Estimates for ideal, clean interfaces

crystal  functional  remark  W_sep [J/m²]
B2 HoRh(100) deposited on hexagonal Hf5Ge3(10-10)  surrogate r²SCAN+rVV10  -  4.5
trigonal Ti2O(10-10) deposited on tetragonal CuAl2(101)  surrogate r²SCAN+rVV10  -  3.5
orthorhombic ScGe2(010) deposited on rhombohedral Zr3O(10-11)  surrogate r²SCAN+rVV10  -  3.5
cubic LaS(100) deposited on α-Al(100)  surrogate r²SCAN+rVV10  -  1.3
orthorhombic FeP2(001) deposited on monoclinic Nb2O5(100)  surrogate r²SCAN+rVV10  -  1.7
Pm-3m Cu3Au(100) on P4/mmm TiAl(101)  surrogate r²SCAN+rVV10  -  3.6
rutile RuO2(110) deposited on tetragonal RbAlF4(100)  surrogate r²SCAN+rVV10  this method failed a lab check: work of separation  0.8
D03 LaMg3(111) deposited on monoclinic La2Si2O7(001)  surrogate r²SCAN+rVV10  this method failed a lab check: work of separation  1.6
tetragonal CoGa3(100) deposited on cubic CdTe(110)  surrogate r²SCAN+rVV10  this method failed a lab check: work of separation  0.9
cubic V3Sn(111) deposited on hexagonal Sc2O2S(0001)  surrogate r²SCAN+rVV10  this method failed a lab check: work of separation  1.8
rhombohedral PdCoO2(0001) deposited on orthorhombic SrCO3(100)  surrogate r²SCAN+rVV10  this method failed a lab check: work of separation  1.3
MAX-phase Zr2InN(0001) deposited on CaFe2O4-type SrIn2O4(100)  surrogate r²SCAN+rVV10  this method failed a lab check: work of separation  4.3
bct Pa(101) deposited on defect chalcopyrite ZnIn2Te4(001)  surrogate r²SCAN+rVV10  this method failed a lab check: work of separation  2.3
P63/mmc Ti2GaC(10-10) on F-43m InAs(110)  surrogate r²SCAN+rVV10  this method failed a lab check: work of separation  1.2
hexagonal MnBi(10-10) deposited on tetragonal GeO2(110)  surrogate r²SCAN+rVV10  this method failed a lab check: work of separation  0.9
Ir(001) on Si3N4(0001) (β-silicon nitride structure)  surrogate r²SCAN+rVV10  this method failed its lab check  2.8
hexagonal Sr(10-10) deposited on chalcopyrite CuAlTe2(110)  surrogate r²SCAN+rVV10  this method failed a lab check: work of separation  1.4
Al(111) on top of B-terminated ReB2(0001)  surrogate r²SCAN+rVV10  this method has passed no lab check, and failed one on pairs that react  2
Fd-3m NdPt2(110) on P-3m1 Cs2PtC2(10-10)  surrogate r²SCAN+rVV10  this method failed a lab check: work of separation  0.8
orthorhombic Ni2Ge(001) deposited on hexagonal Zr(10-11)  surrogate r²SCAN+rVV10  -  4.6
monoclinic Pt5Se4(001) deposited on cubic Rb2Se(110)  surrogate r²SCAN+rVV10  this method failed a lab check: work of separation  0.7
Rh(111) on top of TiO2-terminated BaTiO3(001)  surrogate r²SCAN+rVV10  this method failed a lab check: a work of adhesion's change between two substrates  1.8
hexagonal Ni3N(0001) deposited on anti-ThCr2Si2-type Gd2BiO2(101)  surrogate r²SCAN+rVV10  -  1.9
orthorhombic Pd7Se4(010) deposited on tetragonal CuMnAs(001)  surrogate r²SCAN+rVV10  -  2.7
P63/mmc Co(0001) on F-43m GaSb(111)B  surrogate r²SCAN+rVV10  this method failed a lab check: work of separation  2.4
α-Al(110) deposited on cubic Laves phase ZrW2(100)  surrogate r²SCAN+rVV10  -  4.5
monoclinic MgV2O6(001) deposited on orthorhombic Ag2SiO3(001)  surrogate r²SCAN+rVV10  -  1.1
P63/mmc NbSe2(0001) on P-3m1 La2O3(01-11)  surrogate r²SCAN+rVV10  this method failed a lab check: work of separation  0.6
monoclinic As2Te3(001) deposited on zircon-type CaCrO4(100)  surrogate r²SCAN+rVV10  -  0.3
tetragonal SrNb4O6(001) deposited on tetragonal NaMgAs(001)  surrogate r²SCAN+rVV10  this method failed a lab check: work of separation  1.7
Pt(001) on GaN(10−10) (wurtzite structure)  surrogate r²SCAN+rVV10  this method failed its lab check  2.8
orthorhombic Sr2SnS4(010) deposited on sulvanite-type Cu3TaTe4(110)  surrogate r²SCAN+rVV10  -  0.6